Calculated results with some random noise added

| Formula | Symmetry | System | Theory | Remark | Result |
|---|---|---|---|---|---|
| MgO | Fm-3m | nearest-neighbour configuration of the H_i defect and Al at a site normally held by Mg | approximate HSE06 | - | fixed-charge binding energy (q = 0) 0.62 eV |
| diamond-cubic Ge | - | substitutional Al on the Ge sublattice next to interstitial H | approximate HSE06 | - | binding energy for Al_Ge(-1) + H_i(+1) → Al_Ge–H_i(0) 0.5 eV |
| β-Ga2O3 | - | single H interstitial immediately neighbouring Zn substituting for Ga | approximate HSE06 | - | energy released by the reaction Zn_Ga(-1) + H_i(+1) → Zn_Ga–H_i(0) 0.04 eV |
| hafnon, HfSiO4 | - | V_Si defect directly beside the H interstitial | approximate HSE06 | the host may rearrange around v_Si–H_i(+1); v_Si(0) can rearrange into a lower defect; v_Si can rearrange into a lower defect | binding energy (positive if they attract) (v_Si(0) + H_i(+1) → v_Si–H_i(+1)) 2.44 eV |